Compound & Method & Free energy of segregation to grain boundaries [eV] \\
\hline
Pd in Au at 700 K & ML-r²SCAN & -0.06 \\
Mo with Cl in solid solution (750 K) & ML-r²SCAN & -2.22 \\
Ta with Ni in solid solution (550 K) & ML-r²SCAN & -1.31 \\
Ru in Ni at 500 K & ML-r²SCAN & -0.23 \\
Cu with Sn in solid solution (400 K) & ML-r²SCAN & -0.63 \\
Pd in Ta at 750 K & ML-r²SCAN & -0.52 \\
Ti with Cl in solid solution (550 K) & ML-r²SCAN & -0.39 \\
Mg in Al at 900 K & ML-r²SCAN & -0.31 \\
Ir with Te in solid solution (500 K) & ML-r²SCAN & -1.35 \\
Al with Y in solid solution (650 K) & ML-r²SCAN & -0.92 \\
Cu with Ca in solid solution (800 K) & ML-r²SCAN & -1.33 \\
K in Au at 550 K & ML-r²SCAN & -0.98 \\
Cu with Re in solid solution (850 K) & ML-r²SCAN & -0.26 \\
Sb in Pd at 550 K & ML-r²SCAN & -0.37 \\
Cu with Rh in solid solution (650 K) & ML-r²SCAN & -0.13 \\
Pt with P in solid solution (600 K) & ML-r²SCAN & -1.43 \\